cubic AlCu3(110) slab in Pm-3m
functional: ML-BEEF-vdW, on RPBE's structures
S adsorption energy (BEEF-vdW): -1.49 eV

rhombohedral AlCr8N3(0001) slab in R3m
functional: ML-DFT-r2SCAN
E_ads(O) from r2SCAN: -1.83 eV

tetragonal nickel monosilicide (NiSi) in I41/amd, (211) surface plane
functional: ML-RPBE
energy of adsorption of OOH (GGA-RPBE): 2.87 eV

orthorhombic SBT (SrBi2Ta2O9) in Cmc21, (010) surface plane
functional: an ML model of the study of adsorption in HSE06+D4 (starting from r2SCAN's structures)
HSE06-D4 Ead of H: 0.40 eV